Surrogate-model predictions

ML-HSE06 predicts that Pt migration by the interstitial mechanism in ZrSiO4 (space group I41/amd) (zircon-type, charge +2) has a migration enthalpy of 1.09 eV.